Estimated by a model fitted to DFT

{"compound": "P63/mmc ZrNi3(0001) covered by P-6m2 ZrTe(10-10)", "method": "ML-estimated r²SCAN+rVV10", "ideal work of separation [J m-2]": 1.73}